Estimated by a model fitted to DFT

P-4m2 AlGaAs2(100) [zincblende (110)] on Ia-3 La2O3(110) by surrogate r2SCAN+rVV10 => interfacial work of separation 1.9 J/m²
Im-3m Li(110) on Cmcm TiSi2(010) by surrogate r2SCAN+rVV10 => interfacial work of separation 2.4 J/m²